Al5PdZr (space group No. 123) was studied in ML-DFT (r2SCAN), where its atomisation energy per atom including spin-orbit effects equals 4.50 eV per atom.